formula; symmetry; theory; bulk modulus B0 [GPa]
monoclinic barium copper magnesium fluoride BaCuMgF₇; #14; ML-r2SCAN meta-GGA; 67